Estimates, from a fitted model

# ML-estimated Debye θ [K]; ML-estimated fusion temperature [K]; ML-estimated heat conductivity [W/(m K)]
Hf3 Ho7: 190, 1700, 10.5
Cu0.04Ni0.96S: 380, 1400, 11.9
B1 Ir3 Sr1: 260, 2000, 19.6
Br1 Cd1 Er4: 200, 1500, 3.73
Co1 Ge1 Mo2: 390, 1800, 16.2
Mg0.8In0.2: 280, 780, 69
Tb0.1Lu0.9TlCu4: 260, 1200, 1.75
YAl9.97Fe2.03: 520, 1400, 5.2
Cu9 Pd2 Y1: 310, 1300, 78
Co1 Hf1 Si1: 390, 2100, 6.3
cubic In4 Pt7 Sb6 (Im-3m): 200, 1200, 17.4
Ni2 Rb1 Te2: 150, 1100, 5.4
LuFe3Sn: 300, 1600, 7.1
PrPt2Ni0.03B1.97C: 360, 2100, 12.5
HfNb: 160, 2100, 18.3
tetragonal ZrVGe0.54Sb0.46 (I4/mmm): 380, 2000, 9.1
CoH4C5NClO5: 300, 580, 2.13
BaPdSeO6: 330, 1300, 3.74
Bi2 Pt1 Rh1: 180, 1200, 24.2
ErMgIn: 280, 1300, 4.20
Al1 Bi2 Ta5: 230, 1800, 7.0
Fe2 Ge1 S4: 340, 1300, 2.12
Ca1 O6: 310, 590, 1.99
As2 O9 Pb6 Ti18 Zr1: 320, 1800, 3.19